Approximate values: calculated results with some random noise added.

The approximate HSE06 + spin-orbit coupling number for the shift of the electron barrier of B for Si in plane 1 (site 3, with 2 Ti, 2 Ge and 2 Si as neighbours) at a contact of amorphous Ti0.33(Si,Ge)0.67 on Si0.5Ge0.5, sample 4 is 0.2 eV.
At the approximate HSE06 level, the transition level below conduction band (0/-2) for Si on N's site next to Si on N's site in β-Si3N4 (P63/m) is about 0.89 eV.
Here the binding energy (positive if they attract) (between neutral defects) for Ga on Si's site next to interstitial C in 4H-SiC (P63mc) is given by approximate HSE06 as about 2.77 eV.
The top of the highest hop in which the guest moves that approximate r²SCAN assigns to the Ga–vacancy pair moving on the Sc sublattice in bixbyite scandia (q = -3) is about 1.74 eV.
[approximate r²SCAN with hybrid band edges] The hole barrier for amorphous La$_{0.7}$Mg$_{0.3}$O$_{1.35}$/4H-SiC (remark: a learned potential made the glass) is 2.5 eV.
Approximate r²SCAN+rVV10 with HSE06 band edges | monolayer ZrSe2 on Ru(10-10) (remark: the sheet didn't stay whole; this method failed a lab check: a barrier's change between two contacts, against spectra) | hole barrier | 0.37 eV
In this work, the hole barrier from the lower sheet into the upper for the 2D heterostructure BiOCl/WSeS (remark: this method failed a lab check: barrier for holes) at the approximate r²SCAN+rVV10 with HSE06 band edges level is about 2.48 eV.
Result for the Cd$_{0.875}$Mg$_{0.125}$S$_{0.9375}$Se$_{0.0625}$–ZnS$_{0.3125}$Se$_{0.125}$Te$_{0.5625}$ heterointerface (substrate: MgS$_{0.1875}$Se$_{0.8125}$(001)), approximate HSE06 + spin-orbit coupling level, electron barrier from the first layer into the second: about 0.7 eV.
In this work, the work of separation for Cmcm TiSi2(010) on Pm-3m SrTl(100) at the approximate r²SCAN+rVV10 level is about 2.69 J/m².
Q: What is the approximate HSE06 migration barrier (along [0 0 1]) for diffusion of interstitial C in zircon-type hafnium silicate (q = +4)? A: about 2.4 eV.
